| Compound | Theory | Remark | Electron barrier [eV] |
|---|---|---|---|
| Im$\bar{3}$m Cr(110) on a Pnma BeAl$_{2}$O$_{4}$(101) substrate | ML-r2SCAN+rVV10 with HSE06 band edges | this method failed a lab check | 3.61 |
| Cmcm Hf$_{3}$AlN(001) on a P$\bar{3}$c1 Cd$_{4}$Nb$_{2}$O$_{9}$(0001) substrate | ML-r2SCAN+rVV10 with HSE06 band edges | this method failed a lab check | 0.00 |
| P6$_{3}$22 Ni$_{3}$N(0001) on a F$\bar{4}$3m ScNiBi(100) substrate | ML-r2SCAN+rVV10 with HSE06 band edges | this method failed a lab check | 0.28 |
| Cmcm NiB(111) on a R$\bar{3}$m RbSmS$_{2}$(10$\bar{1}$4) substrate | ML-r2SCAN+rVV10 with HSE06 band edges | this method failed a lab check; 4f levels left out | 1.19 |
| Fm$\bar{3}$m TaN(100) on a Fm$\bar{3}$m KF(100) substrate | ML-r2SCAN+rVV10 with HSE06 band edges | this method failed a lab check | 0.96 |
| I4/m Ti$_{5}$Se$_{4}$(100) on an Im$\bar{3}$ IrP$_{3}$(110) substrate, fit 2 | ML-r2SCAN+rVV10 with HSE06 band edges | this method failed a lab check | 1.07 |
| P4/mbm Mo3B2(100) on P3221 SiO2(01-11), fit 3 | ML-r2SCAN+rVV10 with HSE06 band edges | this method failed a lab check | 3.07 |
| Cmcm LaRh(010) on a P2/c InTaO$_{4}$(110) substrate | ML-r2SCAN+rVV10 with HSE06 band edges | this method failed a lab check | 1.30 |